Estimates, from a fitted model

# ML-estimated thermal conductivity [W/(m K)]; ML-estimated linear thermal expansion coefficient [10⁻⁶/K]; ML-estimated bulk modulus [GPa]; ML-estimated Debye temperature [kelvin]; ML-estimated shear modulus [GPa]
Pr3CaBi5: 8.3 15.1 58 170 24.8
Ho3AlO6: 3.95 9.0 162 447 76
Zn0.9Mg0.1Se (space group P6_3mc): 4.53 7.8 63 269 26.3
Ga2TiS5: 1.90 13.8 40.0 309 24.0
GaAs0.9N0.1: 9.7 6.4 79 346 47.8
TbSiP: 14.2 9.5 97 405 63
Ga4Sn3: 9.8 15.5 53 237 26.8
NaBiSeO: 0.92 21.1 49.1 213 23.4
ZnScAsSe: 2.96 10.8 60 259 27.4
Cu3NbS3.1Se0.9: 2.99 11.4 44.1 283 26.7
AgBr0.98Cl0.02: 0.83 34.3 39.2 149 8.8
Ca2.97Al2H0.28Fe0.03Si3O12: 6.0 6.7 165 815 107
CdBi2Se4: 0.78 14.0 45.5 171 17.7
MgZnAs2: 1.67 12.7 59 297 33.9
Ce0.5Dy0.5O1.925: 7.8 10.6 194 435 84
Fe12P7Y2: 3.46 12.2 164 493 93